LaRh$_4$As$_2$ [#136] / ML-r2SCAN / formation energy -0.78 eV/atom